Predictions of a model fitted to DFT.

Am2TaV15CrO30 (#12) by ML-HSE -> estimated band gap 0.94 eV
Ni3Si(111) contact to NaBiO3(0001) by ML-r2SCAN+rVV10 with HSE06 band edges (remark: this method failed a lab check) -> n-type SBH -0.58 eV
Fm-3m Na2Te(111) on Fm-3m ZrN(100) by ML-r2SCAN+rVV10 (remark: this method failed a lab check) -> ideal work of separation 0.58 J/m^2
Cs3K2NpF9(11-20) surface (#164), from the bulk band edges by ML-r²SCAN -> IP 4.92 eV
Ag2ZnSnSe3Te (#1) by ML-r²SCAN -> m_e* 0.089 m₀
Li2ZnGe (#216) by ML-r2SCAN+rVV10 -> bulk modulus K 59 GPa
Si88B12 glass (at.%) by ML-r²SCAN (remark: a learned potential made the glass) -> formation energy E_f 0.26 eV atom⁻¹
Sn10H20TmN2O2 (#2) by ML-r2SCAN+rVV10 -> m_e* 0.77 m₀